Surrogate-model predictions for materials that may not exist

With ML-r²SCAN shifted to the HSE06 gap+SOC, we obtain for Bi3GaO6 (space group Cmc21) a n(0) of 2.38.
With ML-r2SCAN meta-GGA, we obtain for WTbSrKO6 (space group F-43m) a phonon free energy at 1000 K of -290 meV/atom.
With ML-r2SCAN meta-GGA, we obtain for Pd7Fe (space group Fmmm) a reflectance at a wavelength of 633 nm of 71.0 %.
With ML-r2SCAN meta-GGA, we obtain for CaTi4P6O24 (space group Cm) a wavenumber of the highest-lying longitudinal polar phonon of 1275 cm-1.
Calculations on PtS(101) on a hexagonal MoTe2(0001) substrate, coincidence cell 2 with ML-r²SCAN+rVV10 with HSE06 band edges yield a conduction band offset of the film with respect to the substrate of 0.39 eV.
Calculations on Ba2ZrGaF11 (space group P-42m) with ML-r²SCAN+rVV10 yield an estimated smallest direct band-gap energy Eg,dir of 7.11 eV.
Calculations on Au2PtAl3Sc3 (space group P-62m) with ML-r2SCAN meta-GGA yield a largest principal value of ωp of 5.15 eV.
With ML-r²SCAN+rVV10, we obtain for In2Li3Cl9 (space group P4/mmm) a ZPE of 33.0 meV/atom.
With ML-r2SCAN meta-GGA, we obtain for Be2FeGe (space group Fm-3m) a total magnetic moment per atom of 0.000 Bohr magnetons per atom.
With ML-r2SCAN meta-GGA, we obtain for Au2Sr (space group P6/mmm) a mean imaginary part of the interband dielectric function from 800 to 2500 nm of 6.9.
With ML-r2SCAN meta-GGA, we obtain for TiOSe (space group P213) a refractive index of 3.58.
With ML-r2SCAN meta-GGA, we obtain for Pd2Ir3Si3 (space group Immm) an imaginary part of the interband dielectric function at 1.5 eV of 20.6.
With ML-HSE06 hybrid DFT, we obtain for iron at the zirconium position (Fe_Zr) in polar orthorhombic ZrO2 (remark: further charges may be stable) a charge-state transition level (0/-1) under the CBM of 4.42 eV.
With ML-r²SCAN shifted to the HSE06 gap, we obtain for NaCu4As3O12 (space group C2/c) a direct-transition absorption onset at α = 10 × 10⁴ cm⁻¹ of 4.00 eV.
Calculations on SrIn2Sn3BiPd2 (space group P1) with ML-r2SCAN meta-GGA yield an imaginary part of the interband dielectric function at 1 eV of 51.4.
With ML-r²SCAN+U and HSE06, we obtain for MnGeS3O12 (space group R3c) a total integrated IR intensity of 12324 km/mol.
With ML-r2SCAN meta-GGA, we obtain for ZnNi3Ta2 (space group P-3m1) a vF,rms of 2.24 ×10⁵ m/s.
Calculations on Co4TbLa4Ba2 (space group P4/mbm) with ML-r2SCAN meta-GGA yield a largest principal value of ωp of 2.14 eV.
With ML-r²SCAN+rVV10, we obtain for amorphous Ga0.67Zr0.22Ge0.11O1.665 (remark: a learned potential made the glass) a mean cation coordination number of 4.98.
With ML-r²SCAN+rVV10, we obtain for Pt20Au11K (space group Pnma) a Young's modulus of elasticity of 119 GPa.
Calculations on UIn2Sr3O9 (space group Immm) with ML-r2SCAN meta-GGA yield an energy offset of the second conduction band from the first of 0.20 eV.
Calculations on Li4AlF7 (space group F-43m) with ML-r2SCAN meta-GGA yield an energy separation ΔE to the next valence band of 0.000 eV.
With ML-r²SCAN+rVV10 with HSE06 band edges, we obtain for Ba on Y's site in BaY2Te4 (space group Pnma) (in the growth that favours it most) (remark: further charges may be stable) a defect formation energy at the valence band maximum (q = 0) of 1.46 eV.
With ML-r²SCAN shifted to the HSE06 gap, we obtain for AgYPF (space group P4/nmm) a n(0) of 3.24.